We used a machine-learned model to estimate what the named method would give for every value below; these are not calculations or measurements. Some random noise has been added.

This section concerns baddeleyite-type ZrO2(001) covered first with H at a coverage of 0.20 ML and then with Co(0001) (remark: not checked against measurements), whose relaxed work of separation (cost per unit area of detaching the film, with the impurity on the more favourable face) in ML-estimated r2SCAN is 1.4 J/m².
According to ML-estimated HSE06, the neutral-pair binding energy (positive when the pair is more stable than its separate neutral parts) for a defect pair in SiGe (F-43m) with a single Pt atom replacing Si next to N substituting for Ge equals about 1.9 eV.
For the Fe interstitial at the interface between V4As3 and Si(111) (remark: an idealized interface), we find the ML-estimated r2SCAN segregation energy (final minus initial energy as the dopant leaves the semiconductor interior for the best interface site) to be -2.0 eV.
ML-estimated r2SCAN predicts the segregation energy (energy change on moving the dopant from inside the semiconductor to its most stable interface site) for the C_Si substitutional defect at the interface of Si(111) with an overlayer of TiNi2Ga (relaxed from COD 1522461) (remark: an idealized interface) to be 0.7 eV.
Here the neutral-pair binding energy (positive when the pair is more stable than its separate neutral parts) for a single Co atom replacing Ge paired with one Sb atom in place of a host Si atom at nearest-neighbour distance in SiGe, ordered as zinc blende (the real alloy is random) is given by ML-estimated HSE06 as 1.3 eV.
For a complex of the Ta-on-Si substitution and one S atom in place of a host Ge atom at nearest-neighbour separation in SiGe, ordered as zinc blende (the real alloy is random), ML-estimated HSE06 gives the neutral-pair binding energy (positive when the pair is more stable than its separate neutral parts) as 1.56 eV.
Turning to ZrSi2(001) (C49 structure) covered first with S at 6.4 atoms per nm² and then with In(101) (remark: not checked against measurements), the ML-estimated r2SCAN relaxed work of separation (impurity left on the energetically preferred surface) amounts to 0.4 J/m².
What does ML-estimated HSE06 give for the neutral-pair binding energy (positive when the pair is more stable than its separate neutral parts) of a complex of H on a host lattice site and an extra vanadium atom between lattice sites at nearest-neighbour separation in Ge? about 2.68 eV.
For reference, the ML-estimated HSE06 pairwise binding energy for the nearest-neighbour pair of the Zr interstitial and the Br-on-Si substitution in SiGe, ordered as zinc blende (the real alloy is random) (remark: all defects neutral) is 2.5 eV.
We consider amorphous SiO2 on SiGe3(001) with Ni at an interstitial site at the interface (remark: an idealized interface; a learned potential made the glass), for which the ML-estimated r2SCAN segregation energy per dopant atom is -0.55 eV.
At the ML-estimated r2SCAN+rVV10 level, the work of separation (relaxed, with the impurity staying on whichever surface gives the lower energy) for TiAl(101) on CaF2(111) (fluorite structure) with 0.64 ML of N between them (remark: this method failed a lab check: a work of adhesion's change between two substrates) is about 0.6 J/m².
The ML-estimated r2SCAN value of the segregation energy per atom (most stable interface position minus a position inside the semiconductor) for Na at an interstitial site sitting between the TiAl (L10) film and the Si(110) surface (remark: an idealized interface) is -2.7 eV.
What does ML-estimated r2SCAN give for the solute segregation energy (energy with the dopant at its preferred interface site less that with it in the semiconductor) of one F atom in an interstitial position at an interface site in the CoSi/SiGe(110) stack (remark: an idealized interface)? -1.25 eV.
Q: What is the ML-estimated r2SCAN minimum segregation energy (interface minus semiconductor interior, at the most favourable site) for an interface between PtTe2 and Si(110) containing an interstitial Zr atom (remark: an idealized interface)? A: -2.89 eV.
For the product of the Sc interstitial falling into the V_O defect in In2O3 (Ia-3), ML-estimated HSE06 gives the pairing energy (isolated neutral defects minus neutral pair, positive if bound) as about 0.11 eV.
